These calculated values have been blurred a little, so none is exact

| Formula | Symmetry | System | Method | Remark | Result |
|---|---|---|---|---|---|
| tetragonal rutile SnO$_{2}$ | - | N$_\text{O}$ | approximate HSE06 hybrid DFT | N_O(+4) may not be converged; the host may rearrange around N_O(+4) | transition level above valence band (+4/0) 0.32 eV |
| C | Fd$\bar{3}$m, #227 | N$_\text{C}$–P$_\text{C}$ pair | approximate HSE06 hybrid DFT | - | binding energy (positive if they attract) (Fermi level at the valence band's top) -0.88 eV |
| wurtzite AlN | P6$_{3}$mc, #186 | Ca$_\text{Al}$–Vac$_\text{Al}$ pair | approximate HSE06 hybrid DFT | Ca_Al–v_Al(+2) can rearrange into a lower defect; the host may rearrange around Ca_Al–v_Al(+2); Ca_Al–v_Al can rearrange into a lower defect; v_Al can rearrange into a lower defect | binding energy (positive if they attract) (Ca_Al(+1) + v_Al(+1) → Ca_Al–v_Al(+2)) 2.02 eV |
| zinc-blende GaSb | - | Si$_\text{Sb}$–Vac$_\text{Ga}$ pair | approximate HSE06 hybrid DFT | Si_Sb–v_Ga can rearrange into a lower defect | transition level above valence band (-2/-3) -0.04 eV |